Estimates for ideal, clean interfaces

Task: estimate the ML-estimated r2SCAN+rVV10 result for KSmS2(10-14) [R-3m] with a ScB12(110) [Fm-3m] overlayer (remark: this method failed a lab check: work of separation).
Answer: interfacial work of separation 1.33 J/m^2

Task: estimate the ML-estimated r2SCAN+rVV10 result for Pt(001) on top of N-terminated Ta2N(11−21) (ε-Fe2N structure) (remark: this method has passed no lab check, and failed one on pairs that react).
Answer: interfacial work of separation 3.3 J/m^2